Estimated by a model fitted to DFT

## Pnma ZrGe(010) on Pbcn Mo2C(010)
ML-predicted r2SCAN+rVV10 results
ideal work of separation: 3.97 J/m^2

## I41/amd Sn(101) on Pnma ThSe2(101)
ML-predicted r2SCAN+rVV10 results
remark: this method failed a lab check: work of separation
ideal work of separation: 0.41 J/m^2

## F-43m AlP (110)/I-4 ZnIn2Se4 (100) interface
ML-predicted r2SCAN+rVV10 results
ideal work of separation: 0.69 J/m^2

## Cd (0001) in contact with SrMoO4 (112) (scheelite type)
ML-predicted r2SCAN+rVV10 results
remark: this method failed a lab check: a work of adhesion's change between two substrates
ideal work of separation: 0.42 J/m^2

## Cmcm HfSi2 (010)/Cmcm YGe (001) interface
ML-predicted r2SCAN+rVV10 results
ideal work of separation: 2.25 J/m^2

## P2_13 PtAl (100)/Pm-3m ThTe (100) interface
ML-predicted r2SCAN+rVV10 results
ideal work of separation: 3.59 J/m^2

## I4/mcm Fe2B(101) on R-3m TlBiS2(01-12)
ML-predicted r2SCAN+rVV10 results
remark: this method failed a lab check: work of separation
ideal work of separation: 1.48 J/m^2

## Pm-3m FeCo(110) on P63/mcm Hf5Si3(10-11)
ML-predicted r2SCAN+rVV10 results
ideal work of separation: 3.84 J/m^2

## R-3m Sb (0001)/P6_3/mmc Ti (10-10) interface
ML-predicted r2SCAN+rVV10 results
ideal work of separation: 2.76 J/m^2

## Pm-3m SrHg (110)/Pm-3n W (100) interface
ML-predicted r2SCAN+rVV10 results
ideal work of separation: 2.4 J/m^2

## Ga (010) in contact with TiO2 (100) (rutile structure)
ML-predicted r2SCAN+rVV10 results
remark: this method failed a lab check: a work of adhesion's change between two substrates
ideal work of separation: 0.53 J/m^2

## Fm-3m TaN (100)/P6_3mc GaN (10-10) interface
ML-predicted r2SCAN+rVV10 results
remark: this method failed a lab check: work of separation
ideal work of separation: 2.52 J/m^2

## Fm-3m Pd(111) on Pnma Sb2Se3(100)
ML-predicted r2SCAN+rVV10 results
remark: this method failed a lab check: work of separation
ideal work of separation: 1.87 J/m^2

## Fm-3m Au(111) on Pnnm RuAs2(001)
ML-predicted r2SCAN+rVV10 results
remark: this method failed a lab check: work of separation
ideal work of separation: 1.96 J/m^2

## Pm-3m HoRh (100)/Fd-3m Si (111) interface
ML-predicted r2SCAN+rVV10 results
remark: this method failed a lab check: work of separation
ideal work of separation: 4.2 J/m^2

## P-6m2 LiPd (10-10)/P-6m2 TaN (10-10) interface
ML-predicted r2SCAN+rVV10 results
ideal work of separation: 2.16 J/m^2